Output of a DFT surrogate for known or invented materials (not first-principles results):

ML-RPBE gives the (10-14) surface of YZrN2 (R-3m) a nitrogen adsorption energy calculated with the RPBE functional of 1.0 eV. ML-DFT (r2SCAN) predicts that the (102) surface of Sc2Mo4O15 (P41) (from the bulk band edges) has a VBM depth below vacuum of 8.8 eV. ML-DFT (r2SCAN) gives the Pd_Si + Si_Pd antisite pair in SiPd (P4/nmm, no. 129) (charge: 0) an energy cost of swapping two nearby atoms of 1.7 eV. ML-r2SCAN with hybrid band edges predicts that the Si₃Ge/a-Hf₀.₈Zr₀.₂O₂ interface (remark: a learned potential made the glass; this method failed a lab check) has a ΔEc (Hf₀.₈Zr₀.₂O₂ relative to Si₃Ge) of 1.7 eV. ML-DFT (r2SCAN) gives Ba₅Ca₅Al₈Pd₈ (R3m, no. 160) a modulus of rigidity (G) of 14 GPa. ML-DFT (r2SCAN) predicts that CdAlON (Pca2₁, no. 29) has an ion-clamped dielectric constant of 4.8. ML-DFT (r2SCAN) predicts that Sc3BO6 (R-3) (at 300 K) has an isotopically pure lattice thermal conductivity of 12 W m⁻¹ K⁻¹. ML-r2SCAN+rVV10 gives Hf-Al-La-O glass (cation ratio Hf:Al:La = 80:10:10) (remark: a learned potential made the glass) a material density of 8.6 g/cm^3. ML-r2SCAN+rVV10 with HSE06 band edges predicts that Cu incorporated on the Sr sublattice in Sr₂GaAlSe₅ (Cmc2₁, no. 36) (remark: further charges may be stable) has an acceptor ionization energy (0/-1) of 0.8 eV. ML-DFT (r2SCAN) predicts that BaTa₂AuAg₄ (R-3m, no. 166) has a modulus of rigidity (G) of 25 GPa. ML-r2SCAN+rVV10 predicts that amorphous Al57La22Y13Hf8 oxynitride with 39% N (remark: a learned potential made the glass) has an elastic modulus of 125 GPa. ML-HSE06 + spin-orbit coupling predicts that the In₀.₇₅Ga₀.₂₅As₀.₃₁₂₅P₀.₆₈₇₅/In₀.₀₆₂₅Al₀.₃₁₂₅Ga₀.₆₂₅P heterojunction, pseudomorphic on GaP(110) (remark: this method failed a lab check) has a ΔEv (In₀.₇₅Ga₀.₂₅As₀.₃₁₂₅P₀.₆₈₇₅ relative to In₀.₀₆₂₅Al₀.₃₁₂₅Ga₀.₆₂₅P) of 0.8 eV. ML-DFT (r2SCAN) predicts that Mg4Be4Zn5Te9S4 (P1) (at 300 K) has an isotopically pure lattice thermal conductivity of 8 W m⁻¹ K⁻¹. an ML model of a learned potential gives amorphous Sb42Al30Ta23Mg5 oxynitride with 6% N a mass density ρm of 5.1 g/cm^3. ML-r2SCAN+rVV10 gives Ga4Ti4Ta3NbO24 (Pm) an average electron effective mass of 2.2 m₀. ML-r2SCAN+rVV10 with HSE06 band edges predicts that 1L-ZrS₃ contacted by Mo(110) (remark: this method failed a lab check) has an electron barrier height of 0.0 eV. ML-DFT (r2SCAN) gives Ru₃Rh on a-Al₂O₃ (remark: a learned potential made the glass; this method failed a lab check) a Φm,eff of 4.6 eV. ML-r2SCAN+rVV10 with HSE06 band edges gives SrTiO₃(100)/Bi₂Te₂Se(0001) a ΔEv (SrTiO₃ relative to Bi₂Te₂Se) of -1.2 eV. ML-r2SCAN+rVV10 with HSE06 band edges gives Pb(001) on BP(110) (zinc blende structure) an electron barrier height of 1.3 eV. ML-DFT (r2SCAN) gives crystalline Ta3AlN4 on amorphous HfSiO4 (remark: a learned potential made the glass) an unrelaxed interfacial separation energy per unit area of 1.4 J/m^2. ML-DFT (r2SCAN) gives the Y/AlGaN₂(0001) contact an interfacial energy σ of -2.0 J/m^2. ML-DFT (r2SCAN) gives K₃BiS₃ (P2₁3, no. 198) an electronic contribution to the dielectric constant from r2SCAN of 3.9. ML-r2SCAN+rVV10 predicts that KBaBO₃ (C2/m, no. 12) (at 300 K) has an isotopically pure lattice thermal conductivity of 1.5 W m⁻¹ K⁻¹. ML-r2SCAN with HSE06 band edges predicts that Zn incorporated on the Si sublattice in Ba₂Si₅N₈ (Pmn2₁, no. 31) (remark: further charges may be stable) has an acceptor ionization energy (0/-1) of 0.9 eV. ML-DFT (r2SCAN) gives the W₂Mo₃Si₃ (211) surface (Ibam, no. 72) a work function of 4.5 eV. ML-HSEsol predicts that Zn₁₄InGa₃O₂₀ (P2₁/m, no. 11) has a predicted electronic band gap of 2.6 eV. ML-DFT (r2SCAN) predicts that Sc2Cr3Si4 (P41212) has a predicted electronic band gap of 0.0 eV. ML-r2SCAN+U predicts that Mn₃Ge₉O₁₆F₈ (P3m1, no. 156) has a predicted electronic band gap of 1.3 eV. an ML model of a dielectric-dependent hybrid + spin-orbit coupling predicts that the BaGe₀.₅Sn₀.₅O₃/KSb₀.₇₅Ta₀.₂₅O₃ heterojunction, pseudomorphic on KNbO₃(001) (remark: this method failed a lab check) has a ΔEv (BaSn₀.₅Ge₀.₅O₃ relative to KTa₀.₂₅Sb₀.₇₅O₃) of 0.4 eV. ML-DFT (r2SCAN) predicts that Ba₂Al₂Ge₂P (C2/m, no. 12) has a formation energy per atom of -0.7 eV per atom. ML-r2SCAN+rVV10 gives Nd₅B₄N₄S₅ (Cmce, no. 64) a modulus of rigidity (G) of 57 GPa. ML-hybrid DFT (HSE06) predicts that V₂Te₃Se (P-1, no. 2) has a predicted electronic band gap of 0.0 eV.